# Estimates from a network trained on simulations for materials that may not exist

Task: estimate the ML-r2SCAN meta-GGA result for triclinic Sc-Ti-Au-Ga compound ScTiAu2Ga2 (P1).
Answer: imaginary part of the dielectric constant at a wavelength of 633 nm 22.1

Task: estimate the ML-r2SCAN meta-GGA result for rhombohedral CaZrO2Ga4 (R-3m).
Answer: imaginary part of the dielectric constant at a wavelength of 633 nm 18.6

Task: estimate the ML-r2SCAN meta-GGA result for tetragonal Ba-La-Zn-Co compound Ba3LaZn3Co2 (P42/mmc).
Answer: imaginary part of the dielectric constant at a wavelength of 633 nm 14.4

Task: estimate the ML-r2SCAN meta-GGA result for hexagonal La2CS (P63/mmc).
Answer: imaginary part of the dielectric constant at a wavelength of 633 nm 5.4

Task: estimate the ML-r2SCAN+rVV10 result for tetragonal ScLa2BiN (scandium lanthanum bismuth nitride) (P4/mmm).
Answer: imaginary part of the dielectric constant at a wavelength of 633 nm 6.6

Q: What does ML-r2SCAN meta-GGA give for tetragonal TiNb2C3 (titanium niobium carbide) (I4/mmm)?
A: The imaginary part of the dielectric constant at a wavelength of 633 nm is 9.1.

Task: estimate the ML-r2SCAN meta-GGA result for trigonal Ca-Ag-Au-Ti compound Ca2AgAuTi2 (P3m1).
Answer: imaginary part of the dielectric constant at a wavelength of 633 nm 15.9

Task: estimate the ML-r2SCAN+rVV10 result for Ag2HfSbTe4 (P42/m).
Answer: imaginary part of the dielectric constant at a wavelength of 633 nm 14.4

Task: estimate the ML-r2SCAN meta-GGA result for tetragonal Zn3In6Ga2AgIr36 (P4/mmm).
Answer: imaginary part of the dielectric constant at a wavelength of 633 nm 32.7

Q: What does ML-r2SCAN meta-GGA give for HfTi5C6 (C2/m)?
A: The imaginary part of the dielectric constant at a wavelength of 633 nm is 16.8.

Task: estimate the ML-r2SCAN meta-GGA result for hexagonal Pr5Ge3C (P63/mcm).
Answer: imaginary part of the dielectric constant at a wavelength of 633 nm 14.3

Q: What does ML-r2SCAN meta-GGA give for Zr5IrZn4 (R32)?
A: The imaginary part of the dielectric constant at a wavelength of 633 nm is 25.1.

Task: estimate the ML-r2SCAN meta-GGA result for LaMg2Si2 (P4/mmm).
Answer: imaginary part of the dielectric constant at a wavelength of 633 nm 19.9

Q: What does ML-r2SCAN meta-GGA give for tetragonal SrAg4As2 (strontium silver arsenide) (P42/mnm)?
A: The imaginary part of the dielectric constant at a wavelength of 633 nm is 18.7.

Q: What does ML-r2SCAN meta-GGA give for tetragonal SrCa8Y3Sc4Se16 (P4/mmm)?
A: The imaginary part of the dielectric constant at a wavelength of 633 nm is 1.2.

Task: estimate the ML-r2SCAN meta-GGA result for monoclinic Pt-Au-Zn compound Pt6AuZn (C2/m).
Answer: imaginary part of the dielectric constant at a wavelength of 633 nm 24.2

Q: What does ML-r2SCAN meta-GGA give for cubic Ti-Mn-Fe compound TiMn2Fe (F-43m)?
A: The imaginary part of the dielectric constant at a wavelength of 633 nm is 28.4.

Q: What does ML-r2SCAN meta-GGA give for Zn3Mg2P4 (C2/m)?
A: The imaginary part of the dielectric constant at a wavelength of 633 nm is 2.6.

Q: What does ML-r2SCAN meta-GGA give for orthorhombic Mg-Ag-Ga compound Mg3Ag3Ga8 (Immm)?
A: The imaginary part of the dielectric constant at a wavelength of 633 nm is 38.5.

Task: estimate the ML-r2SCAN meta-GGA result for cubic Zr-Au compound Zr3Au4 (Fd-3m).
Answer: imaginary part of the dielectric constant at a wavelength of 633 nm 19.8

Q: What does ML-r2SCAN+rVV10 give for monoclinic Sc-Pd-Sn compound Sc2Pd2Sn3 (C2/m)?
A: The imaginary part of the dielectric constant at a wavelength of 633 nm is 20.1.

Task: estimate the ML-r2SCAN meta-GGA result for orthorhombic La3Ti5Mn6AgAu (Cmmm).
Answer: imaginary part of the dielectric constant at a wavelength of 633 nm 19.8

Q: What does ML-r2SCAN meta-GGA give for orthorhombic Ba-Mg-Ag compound Ba3Mg4Ag4 (Immm)?
A: The imaginary part of the dielectric constant at a wavelength of 633 nm is 10.8.

Task: estimate the ML-r2SCAN meta-GGA result for tetragonal Ca2PAuN (P4/mmm).
Answer: imaginary part of the dielectric constant at a wavelength of 633 nm 4.7